Machine-learning estimates, not calculations

Task: estimate the surrogate r²SCAN+rVV10 result for cubic Pd13Te3(100) on a cubic gallium nitride (100) substrate (remark: this method failed a lab check: work of separation).
Answer: work of separation per unit area 3.68 J/m2

Q: What does surrogate r²SCAN+rVV10 give for orthorhombic ruthenium diboride (001) on a monoclinic Ni3Sn4(001) substrate?
A: The work of separation per unit area is 3.24 J/m2.

Task: estimate the surrogate r²SCAN+rVV10 result for Fm-3m CdF2(110) on C2/c GdNbO4(010).
Answer: work of separation per unit area 1.01 J/m2

Q: What does surrogate r²SCAN+rVV10 give for Pnma PdSi(101) on Im-3m W(110)?
A: The work of separation per unit area is 4.1 J/m2.

Q: What does surrogate r²SCAN+rVV10 give for orthorhombic iron diselenide (101) on a tetragonal magnesium silicon arsenide (101) substrate?
A: The work of separation per unit area is 0.74 J/m2.

Task: estimate the surrogate r²SCAN+rVV10 result for bcc lithium(100) on a cubic magnesium stannide (111) substrate (remark: this method failed a lab check: work of separation).
Answer: work of separation per unit area 1.07 J/m2

Q: What does surrogate r²SCAN+rVV10 give for P-3m1 ZrTe2(0001) on Fddd TiSi2(001)?
A: The work of separation per unit area is 0.78 J/m2.

Task: estimate the surrogate r²SCAN+rVV10 result for Fm-3m Au(100) on I4/mcm Mo2B(211).
Answer: work of separation per unit area 3.2 J/m2

Q: What does surrogate r²SCAN+rVV10 give for Fm-3m NbN(100) on R-3m RbSmSe2(0001) (remark: this method failed a lab check: work of separation)?
A: The work of separation per unit area is 0.27 J/m2.

Task: estimate the surrogate r²SCAN+rVV10 result for rutile ruthenium dioxide (100) on a scheelite-type hafnium germanate (112) substrate (remark: this method failed a lab check: work of separation).
Answer: work of separation per unit area 1.85 J/m2

Task: estimate the surrogate r²SCAN+rVV10 result for orthorhombic dicobalt silicide (001) on a tetragonal tungsten disilicide (001) substrate.
Answer: work of separation per unit area 4.02 J/m2

Q: What does surrogate r²SCAN+rVV10 give for Pnma SrNbO3(010) on P-4m2 AlInAs2(001) [zincblende (100)] (remark: this method failed a lab check: work of separation)?
A: The work of separation per unit area is 1.45 J/m2.